compound, space group, system, theory, remark, result
Cu2HgGeSeS3, Cm, Mg on Cu's site, ML-r²SCAN with HSE06 band edges, further charges may be stable, (+1/0) charge transition level above the VBM 0.91 eV
CoNb2O6, C2/m, "(100) surface, from the bulk band edges", ML-r2SCAN, -, IP 5.98 eV
MgPd(110)/PtGe2(010) interface, -, -, ML-r²SCAN+rVV10, this method failed a lab check, ideal work of separation 2.20 J m⁻²
Ga6InMg2, #71, -, ML-r2SCAN, -, Drude plasma energy ħΩ_p 5.34 eV